# Approximate values from a learned model for possibly hypothetical materials (not simulated directly)

HgAlSbTe in R3m, at 300 K
functional: ML-r2SCAN+rVV10
median mean free path (MFP) of heat-conducting phonons: 11 nm

cubic Ru₂ZrSi in Fm3̄m, No. 225, T/K = 300
functional: ML-r²SCAN
four-phonon percentage of the total scattering rate of heat-carrying phonons: 7